Ag1 Ca1 Cl9 In1 Tl5 (P-1)
functional: ML-r2SCAN+rVV10
m_e*: 0.65 m₀

La2 Rh10 Sb6 Sn1 Yb1 (Cmcm)
functional: ML-r²SCAN
intraband plasma frequency: 2.38 eV

Ge2 Pd5 S7 (C2), Pd_Ge + Ge_Pd antisite pair, charge: 0
functional: ML-r²SCAN
energy cost of swapping two nearby atoms: 1.93 eV

B2 Mg1 Ni1 O5 (P-1)
functional: ML-r2SCAN+U
remark: without LO-TO splitting
highest Γ-point phonon frequency: 1401 cm⁻¹

single-layer ZrS3/VTe2
functional: ML-r2SCAN+rVV10
unrelaxed separation energy per unit area: 0.30 J/m²

Ir2Si on c-BN(001)
functional: ML-r2SCAN with HSE06 band edges
remark: this method failed a lab check
n-type Schottky barrier height: 3.35 eV

Cs12Rh5Ag (C2/m)
functional: ML-r2SCAN+rVV10
compression modulus: 10.5 GPa

KZnF3(110) (Pm-3m)/BaTiO3(210) (P4mm) junction
functional: ML-r2SCAN+rVV10 with HSE06 band edges
VBM of the film relative to the substrate: -2.12 eV

amorphous Si5Te83Ge12
functional: ML-r2SCAN+rVV10
remark: a learned potential made the glass
ΔE_form: 0.08 eV atom⁻¹

amorphous Ge27In18Te35Se20
functional: ML-r²SCAN
remark: a learned potential made the glass
dielectric constant κ (static): 24.1

Ag1 In2 O2 Rb1 Se2 (Cc)
functional: ML-r2SCANh
predicted band-gap energy: 1.75 eV

K3CoCl5 (I-4)
functional: ML-r2SCAN+U+rVV10
remark: without LO-TO splitting
highest Γ-point phonon frequency: 294 cm⁻¹

MgS0.4375Se0.4375Te0.125–Al0.9375Ga0.0625As0.375Sb0.625 heterointerface, strained to GaSb (001)
functional: ML-HSE06 + spin-orbit coupling
remark: this method failed a lab check
CBM of the second layer relative to the first layer: 0.04 eV

AlCr2V3O12 (C2/m)
functional: ML-r2SCAN+U and HSE06
low-frequency dielectric constant: 18.5

amorphous silicon strontium oxide (Sr/(Si+Sr) = 0.38)
functional: ML-r²SCAN
remark: a learned potential made the glass
predicted bandgap with tail states: 4.30 eV

W/β-Ga2O3(010)
functional: ML-r²SCAN
interface energy per unit area: 2.02 J/m²